Estimated by a model fitted to DFT

Calculations on a complex of the Nb_Hf substitutional defect and As occupying one O site at nearest-neighbour separation in monoclinic HfO2 with estimated HSE06 yield an energy released by the reaction As_O(-1) + Nb_Hf(+1) → As_O–Nb_Hf(0) of 0.94 eV.
Calculations on N on C's site next to interstitial Cl in 3C-SiC with ML-HSE06 yield a binding energy in the neutral charge state of 1.51 eV.
With ML-estimated DFT-HSE06, we obtain for interstitial N next to interstitial vanadium (V, which isn't a vacancy) in wurtzite GaN (space group P63mc) a pairing energy ((Nᵢ–vanadiumᵢ)³⁺ from Nᵢ⁺ + vanadiumᵢ²⁺, positive if bound) of 0.6 eV.
With surrogate HSE06, we obtain for a complex of calcium at a gallium site and substitutional molybdenum on the gallium sublattice in β-Ga2O3 (space group C2/m) an association energy for Ca_Ga(-1) + Mo_Ga(+1) → Ca_Ga–Mo_Ga(0) of 0.53 eV.
Calculations on an interstitial N atom complexed with a substitutional vanadium atom in diamond-cubic Ge (space group Fd-3m) with ML-predicted HSE06 hybrid DFT yield a pairing energy (vanadium_Ge^{-1} + N_i^{+1} -> (vanadium_Ge–N_i)^{0}, isolated defects minus complex) of 1.39 eV.
Calculations on one Pt atom in place of a host C atom next to the Li interstitial in C (space group Fd-3m) with ML-estimated HSE06 yield a pair binding energy for a Fermi level at the conduction band's bottom of 3.38 eV.
With surrogate HSE06, we obtain for Mn on Mo's site next to Na on Mo's site in 2H-MoS2 a stabilization energy of the pair in Mn_Mo(+1) + Na_Mo(-1) → Mn_Mo–Na_Mo(0) of 0.91 eV.
Calculations on the first-neighbour pair formed by the H_i defect and the Y-on-Si substitution in β-Si3N4 with estimated HSE06 yield a binding energy at E_F = the valence band's top of 0.62 eV.